{"compound": "film of Pd3P on AlGaN2(000-1)", "method": "ML-r²SCAN with HSE06 band edges", "remark": "this method failed a lab check", "n-SBH [eV]": 2.58}
{"compound": "film of TiNiGa on AlGaAs2(001)", "method": "ML-r²SCAN with HSE06 band edges", "remark": "this method failed a lab check", "n-SBH [eV]": 0.82}
{"compound": "CoAl on Si(111), with segregated Te", "method": "ML-r²SCAN with HSE06 band edges", "remark": "this method failed a lab check", "n-SBH [eV]": 0.28}
{"compound": "Ni2In3 on InAlP2(001)", "method": "ML-r²SCAN with HSE06 band edges", "remark": "this method failed a lab check", "n-SBH [eV]": 1.18}
{"compound": "film of TaIr on BAs(001)", "method": "ML-r²SCAN with HSE06 band edges", "remark": "this method failed a lab check", "n-SBH [eV]": 1.25}
{"compound": "film of NbPt2 on AlSb(001)", "method": "ML-r²SCAN with HSE06 band edges", "remark": "this method failed a lab check", "n-SBH [eV]": 1.03}
{"compound": "film of Ru2P on AlAs(001)", "method": "ML-r²SCAN with HSE06 band edges", "remark": "this method failed a lab check", "n-SBH [eV]": 0.84}
{"compound": "film of Hf3Rh5 on c-BN(110)", "method": "ML-r²SCAN with HSE06 band edges", "remark": "this method failed a lab check", "n-SBH [eV]": 2.85}
{"compound": "ScB12 on InGaP2(110)", "method": "ML-r²SCAN with HSE06 band edges", "remark": "this method failed a lab check", "n-SBH [eV]": 0.53}
{"compound": "ErSi on c-BN(001)", "method": "ML-r²SCAN with HSE06 band edges", "remark": "this method failed a lab check; 4f levels left out", "n-SBH [eV]": 3.41}
{"compound": "film of Er5Si3 on AlGaAs2(001)", "method": "ML-r²SCAN with HSE06 band edges", "remark": "this method failed a lab check; 4f levels left out", "n-SBH [eV]": 0.53}
{"compound": "film of Pd5In3 on Si(001), with interfacial Pt", "method": "ML-r²SCAN with HSE06 band edges", "remark": "this method failed a lab check", "n-SBH [eV]": 0.66}
{"compound": "NbPtSi on InGaP2(001)", "method": "ML-r²SCAN with HSE06 band edges", "remark": "this method failed a lab check", "n-SBH [eV]": 0.87}
{"compound": "film of VPd2 on AlGaSb2(001)", "method": "ML-r²SCAN with HSE06 band edges", "remark": "this method failed a lab check", "n-SBH [eV]": 0.54}
{"compound": "PdSb2 on Ge(110)", "method": "ML-r²SCAN with HSE06 band edges", "remark": "this method failed a lab check", "n-SBH [eV]": 0.69}
{"compound": "film of Zr5Te4 on AlP(001)", "method": "ML-r²SCAN with HSE06 band edges", "remark": "this method failed a lab check", "n-SBH [eV]": 0.55}